Rough figures, taken from calculations and perturbed at random

When N at a site normally held by O in the first coordination shell of N on the O sublattice in o-HfO2 (space group Pca21) is calculated with approximate HSE06 (remark: N_O–N_O(+4) may not be converged), the charge-conserving binding energy for N_O(+2) + N_O(+2) → N_O–N_O(+4) is 3.12 eV.